Surrogate-model predictions for real and hypothetical materials:

According to ML-r²SCAN with HSE06 band edges, Sr vacancy in Sr2Sc2(Al2O5)(AlO3)2 (space group C2/c) (in the growth that favours it most) (remark: further charges may be stable) has a formation energy with Fermi level in mid gap of 1.17 eV. According to ML-r²SCAN, the C3Hg2Ti4 (0001) surface (space group P-3m1) has a work function of 4.33 eV. According to ML-r²SCAN+rVV10, amorphous 50SiO2-40SnO2-10ZnO (mol%) (remark: a learned potential made the glass) has a Young's modulus of 80 GPa. At the ML-HSE06 level, the N6Ti3W (110) surface (space group Cmc21) (from the bulk band edges) shows an ionization potential of 6.36 eV. According to ML-HSE06, O6Pb3Te (space group R3) has a static dielectric constant of 26.9. According to ML-r²SCAN, the C4HN5 (100) surface (space group P21/c) (from the bulk band edges) has an ionization potential of 7.42 eV. According to ML-r²SCAN+rVV10, the IrO2(110)/AgMg(110) interface (remark: this method failed a lab check) has a work of separation of 3.05 J/m². According to ML-r²SCAN+rVV10, the Cl16Cs2NaTl8V (001) surface (space group P21/c) has a surface energy of 0.24 J/m². At the ML-HSE06 level, Zn at the Cd position in As4Cd2GeSi (space group I-4) (remark: further charges may be stable) shows a transition level above valence band (0/-1) of 1.44 eV. According to ML-r²SCAN+rVV10, bilayer TiTe5 (remark: this method failed a lab check) has a work of separation of 0.291 J/m². According to ML-r²SCAN, Sc2HfTaN4 (space group P4/mmm) has a mean linear thermal expansion at 300 K of 6.9 ppm/K. At the ML-r²SCAN+rVV10 with HSE06 band edges level, the NbSe2/single-layer MoSSe (S side down) contact (remark: this method failed a lab check) shows an electron barrier of 1.18 eV.